# Neural-network predictions for possibly hypothetical materials (not first-principles results)

At the ML-r2SCAN+rVV10 level, bilayer V2O5 (remark: this method failed a lab check) shows an ideal work of separation of 0.435 J/m2.
According to ML-r2SCAN+rVV10, bilayer Nb2CuS4 (remark: this method failed a lab check) has an ideal work of separation of 0.404 J/m2.
At the ML-r2SCAN+rVV10 level, bilayer LaGeCl (remark: this method failed a lab check) shows an ideal work of separation of 0.292 J/m2.
According to ML-r2SCAN+rVV10, bilayer NaTaCl6 (remark: this method failed a lab check) has an ideal work of separation of 0.217 J/m2.
According to ML-r2SCAN+rVV10, the CuBiP2Se6 bilayer (space group No. 148) (remark: this method failed a lab check) has an ideal work of separation of 0.271 J/m2.
According to ML-r2SCAN+rVV10, bilayer Ag2ClF(H2O) (remark: this method failed a lab check) has an ideal work of separation of 0.595 J/m2.
According to ML-r2SCAN+rVV10, bilayer NbCoSe4 (remark: this method failed a lab check) has an ideal work of separation of 0.357 J/m2.
At the ML-r2SCAN+rVV10 level, bilayer HfTe2 (remark: this method failed a lab check) shows an ideal work of separation of 0.310 J/m2.
At the ML-r2SCAN+rVV10 level, bilayer NbFeSe3 (remark: this method failed a lab check) shows an ideal work of separation of 0.325 J/m2.
According to ML-r2SCAN+rVV10, bilayer CrSe2 (remark: this method failed a lab check) has an ideal work of separation of 0.441 J/m2.
According to ML-r2SCAN+rVV10, bilayer KF(H2O)2 (remark: this method failed a lab check) has an ideal work of separation of 0.563 J/m2.
At the ML-r2SCAN+rVV10 level, bilayer InTeBr (remark: this method failed a lab check) shows an ideal work of separation of 0.203 J/m2.
At the ML-r2SCAN+rVV10 level, bilayer IrNI (remark: this method failed a lab check) shows an ideal work of separation of 0.316 J/m2.
At the ML-r2SCAN+rVV10 level, bilayer ZrI2 (remark: this method failed a lab check) shows an ideal work of separation of 0.250 J/m2.
At the ML-r2SCAN+rVV10 level, bilayer NiTe (remark: this method failed a lab check) shows an ideal work of separation of 0.607 J/m2.
At the ML-r2SCAN+rVV10 level, bilayer VSe3 (remark: this method failed a lab check) shows an ideal work of separation of 0.369 J/m2.
According to ML-r2SCAN+rVV10, bilayer In2Te5 (group 15) (remark: this method failed a lab check) has an ideal work of separation of 0.283 J/m2.
At the ML-r2SCAN+rVV10 level, bilayer MoZrSeO6 (remark: this method failed a lab check) shows an ideal work of separation of 0.445 J/m2.
At the ML-r2SCAN+rVV10 level, bilayer Zr2STe2 (remark: this method failed a lab check) shows an ideal work of separation of 0.347 J/m2.
According to ML-r2SCAN+rVV10, bilayer TiVS4 (remark: this method failed a lab check) has an ideal work of separation of 0.344 J/m2.
According to ML-r2SCAN+rVV10, bilayer CaI2 (remark: this method failed a lab check) has an ideal work of separation of 0.163 J/m2.
According to ML-r2SCAN+rVV10, bilayer ZrGeTe4 (remark: this method failed a lab check) has an ideal work of separation of 0.347 J/m2.